# Machine-learning estimates for possibly hypothetical materials

Rh₆O₁₃ (C2/m, #12), V_Rh⁰, rhodium-rich environment by ML-r2SCAN+U → formation energy E_f 4.5 eV